Values estimated by a neural network for possibly hypothetical materials (not first-principles results).

## tetragonal CaGeP2 (I-42d)
ML-DFT-HSE06 results
optical permittivity ε_opt: 8.4

## Li2Co3V2O8(OH)2 (C2/m)
ML-r²SCAN+U and HSE06 results
optical permittivity ε_opt: 3.87

## monoclinic K3OsO6 (P21/c)
ML-PBEsol+U results
optical permittivity ε_opt: 4.42

## monoclinic SrGa2Sb2 (P2/m)
ML-DFT-r2SCAN results
optical dielectric constant calculated with r2SCAN: 14.7

## triclinic RaZnO2 (P1)
ML-HSE06, on the structure from r²SCAN0 results
ε_∞ (HSE06): 3.74

## orthorhombic ScBiH6N2Cl6 (Cmm2)
ML-r²SCAN and r²SCAN+rVV10 results
optical permittivity ε_opt: 3.34

## monoclinic Ag7TaS6 (Pc)
ML-DFT-r2SCAN results
optical dielectric constant calculated with r2SCAN: 7.89

## Al3Cd3Ga6RhS18 (Pna21)
ML-DFT-r2SCAN results
optical dielectric constant calculated with r2SCAN: 5.52

## cubic CsIrGe2F6 (Pa-3)
ML-DFT-r2SCAN results
optical dielectric constant calculated with r2SCAN: 2.79

## monoclinic LaTiO3Cl (C2/m)
ML-r²SCAN and HSE06 results
optical permittivity ε_opt: 4.00

## monoclinic Cs(SO3)F (P21/c)
ML-r²SCAN and r²SCAN+rVV10 results
optical permittivity ε_opt: 2.20

## BaMg2Al2N4 (P1)
ML-DFT-r2SCAN results
optical dielectric constant calculated with r2SCAN: 5.14

## rhombohedral La3Nd2Y3Zr8O28 (R-3m)
ML-r²SCAN and HSE06 results
optical permittivity ε_opt: 4.24

## monoclinic BaCo3(As2O7)2 (P21)
ML-DFT-HSE06 results
optical permittivity ε_opt: 3.20

## orthorhombic Mg3BeO4 (Pmn21)
ML-DFT-HSE06 results
optical permittivity ε_opt: 2.75

## triclinic ZnInGaTe2Se2 (P1)
ML-DFT-HSE06 results
optical permittivity ε_opt: 7.51

## monoclinic Na2TiS3 (C2/m)
ML-DFT-HSE06 results
optical permittivity ε_opt: 6.52

## orthorhombic La3AlSe6 (Cmc21)
ML-DFT-r2SCAN results
optical dielectric constant calculated with r2SCAN: 6.25

## orthorhombic Mg6I4Cl2O3 (Fmm2)
ML-DFT-r2SCAN results
optical dielectric constant calculated with r2SCAN: 3.57

## hexagonal YMg3Sb3 (P63/mmc)
ML-HSEsol results
optical permittivity ε_opt: 10.6

## orthorhombic Ac3BTe6 (P21212)
ML-DFT-r2SCAN results
optical dielectric constant calculated with r2SCAN: 8.9

## hexagonal CsFe3(SeO3)2F6 (P63mc)
ML-DFT-r2SCAN results
optical dielectric constant calculated with r2SCAN: 3.23

## rhombohedral SrTiN2 (R-3m)
ML-DFT-r2SCAN results
optical permittivity ε_opt: 10.9

## monoclinic Ca3Ho4Mn3B2O18 (P21/c)
ML-DFT-HSE06 results
optical permittivity ε_opt: 4.74